Estimated by a model fitted to DFT

a cubic TaN(100)/tetragonal ZnGa₂Te₄(100) stack was studied in ML-predicted r2SCAN+rVV10 (remark: this method failed a lab check: work of separation), where its work of separation equals 0.8 J/m².

a tetragonal CuAu(101)/cubic YPd₃(100) stack was studied in ML-predicted r2SCAN+rVV10, where its work of separation equals 2.9 J/m².

Within ML-predicted r2SCAN+rVV10, a trigonal PtSe₂(0001)/hexagonal SrAg₅(0001) stack is found to have a work of separation of 1.1 J/m².

Within ML-predicted r2SCAN+rVV10, an α-BaCu₂Se₂(001)/cubic GaSb(110) stack is found to have a work of separation of 0.7 J/m².

a cubic Pd₃Sn(100)/hcp Er(101̄0) stack was studied in ML-predicted r2SCAN+rVV10, where its work of separation equals 4.1 J/m².

Within ML-predicted r2SCAN+rVV10, Cu₃Au(111) deposited on tugarinovite-structured WO₂(100) (remark: this method has passed no lab check, and failed one on pairs that react) is found to have a work of separation of 1.5 J/m².

a hexagonal ZrNi₃(101̄0)/orthorhombic ZrSi(010) stack was studied in ML-predicted r2SCAN+rVV10, where its work of separation equals 4.1 J/m².

Within ML-predicted r2SCAN+rVV10, a monoclinic Cu₆Sn₅(100)/monoclinic CoGe(100) stack is found to have a work of separation of 2.2 J/m².

Within ML-predicted r2SCAN+rVV10, Fm-3m NdS(100) on R3m GeTe(11-20) (remark: this method failed a lab check: work of separation) is found to have a work of separation of 0.9 J/m².

Within ML-predicted r2SCAN+rVV10, a cubic LaRu₂(100)/cubic Yb(100) stack is found to have a work of separation of 2.4 J/m².

Fm-3m La(111) on P42/nmc HfO2(101) was studied in ML-predicted r2SCAN+rVV10 (remark: this method failed a lab check: work of separation), where its work of separation equals 1.8 J/m².

Within ML-predicted r2SCAN+rVV10, a t-HfO₂(100)/rhombohedral double perovskite Ba₂BiSbO₆(112̄0) stack is found to have a work of separation of 2.1 J/m².